Rough figures, taken from calculations and perturbed at random

We ran approximate HSE on a Zn–Cd defect pair (Zn_Ga–Cd_Ga) in hexagonal gallium nitride and found that its binding energy (> 0 is attractive) for Cd_Ga⁻ + Zn_Ga⁻ → (Cd_Ga–Zn_Ga)²⁻ is -0.75 eV.